Surrogate-model predictions

We ran estimated r2SCAN+rVV10 on trigonal La2O3(0001) on top of BaSe(100) and found that its ideal work of separation (W_sep) is 0.63 J/m2. When Ta2C(0001) on top of InSe(0001) [P6_3/mmc] is calculated with estimated r2SCAN+rVV10 (remark: this method failed a lab check: work of separation), the ideal work of separation (W_sep) is 1.97 J/m2.